Estimated by a model fitted to DFT

When Fd-3m NdMg2(110) on Fm-3m Co2MnSn(100) is calculated with ML-predicted r2SCAN+rVV10, the work of separation is 3.12 J/m^2.
When P63/mmc C(0001) on Pnma GeSe(100) is calculated with ML-predicted r2SCAN+rVV10 (remark: this method failed a lab check: work of separation), the work of separation is 0.32 J/m^2.
When MgCu2-type NdPt2 (111)/hexagonal LaZn5 (0001) is calculated with ML-predicted r2SCAN+rVV10, the work of separation is 3.31 J/m^2.
We ran ML-predicted r2SCAN+rVV10 on hexagonal NdGa2 (0001)/cubic Cu3Au (110) and found that its work of separation is 2.94 J/m^2.